Properties predicted by machine learning for materials that may not exist (not calculations).

Crystal & Theory & Remark & Conduction-band offset (NaSbO3 minus KTaO3) [eV] \\
\hline
KTaO3/NaSbO3 on NdGaO3(001) & an ML model of a dielectric-dependent hybrid + spin-orbit coupling & this method failed a lab check & -0.9 \\